Formula & Symmetry & Method & Predicted least direct gap with spin-orbit coupling [eV] \\
\hline
Mg3RuO5 & P-1 & ML-r2SCAN meta-GGA & 0.49 \\
Ba2CdSiS5 & Cmc21 & ML-r2SCAN+rVV10 & 2.37 \\